ML estimates for materials that may not exist (not calculations)

At the ML-r2SCAN+rVV10 level, Ba9SrTi2ZnAs2P8 [P-1] shows a magnetic moment per atom of 0.000 Bohr magnetons per atom.